Note: every value here is a machine-learned estimate of the named method's result; none was calculated or measured. Some random noise has been added.

Entry for a pair made of a Si dopant on a W site and a vanadium interstitial defect in 2H-WS2: surrogate HSE06 hybrid DFT binding energy (positive if they attract) (between neutral defects) = 2.5 eV.
Estimated Eb (neutral pair from neutral constituents, positive if bound) for the sodium interstitial adjacent to a substitutional oxygen dopant in diamond cubic Si (Fd3̄m) (surrogate HSE06 hybrid DFT): 1.7 eV.
Within the surrogate r2SCAN meta-GGA approximation, the relaxed work of adhesion for NiAl(110) on CoSi(001) (FeSi type) with 3.5 atoms/nm² of B trapped beneath the film (remark: not checked against measurements) takes the value 2.9 J m⁻².
Note on Ga at a site normally held by Si placed at the HfGe2-on-Si(001) interface (remark: an idealized interface): interfacial dopant segregation energy with surrogate r2SCAN meta-GGA is -1.06 eV.
For the vacancy-dopant cluster binding energy (amount by which the neutral cluster lies below all its isolated neutral parts) of a single C3AlV defect in diamond cubic Si (Fd-3m), surrogate HSE06 hybrid DFT yields about 2.3 eV.
Surrogate HSE06 hybrid DFT predicts the binding energy of the complex for neutral pair from neutral constituents (energy cost of separating the pair) for the Cr<sub>Sc</sub>–Bi<sub>Sc</sub> pair in C-type scandium(III) oxide to be 0.7 eV.
In the case of the TiN(001)/NiGe(210) (MnP type) junction incorporating 7.0e14 atoms/cm² of N (remark: not checked against measurements), the relaxed work of separation from surrogate r2SCAN meta-GGA is about 1.3 J m⁻².
The short answer is that the surrogate HSE06 hybrid DFT binding energy (positive if they attract) (between neutral defects) for the Bᵢ-Mg_Y associate in cubic Y₂O₃ is 5.9 eV.
Property: best-site segregation energy (interface minus semiconductor interior); system: As on the Si sublattice at the ScNiSi/Si(001) interface (remark: an idealized interface); surrogate r2SCAN meta-GGA value: about -0.6 eV.
The table lists the surrogate HSE06 hybrid DFT binding energy (positive if they attract) (between neutral defects) for Ta on Ce's site next to interstitial vanadium in ceria (CeO2) (Fm-3m) as 1.53 eV.
The surrogate r2SCAN meta-GGA prediction for the solute segregation energy (energy with the dopant at its preferred interface site less that with it in the semiconductor) of the Hf3Rh5/Ge(001) heterointerface hosting the Fe interstitial (remark: an idealized interface) is -2.4 eV.
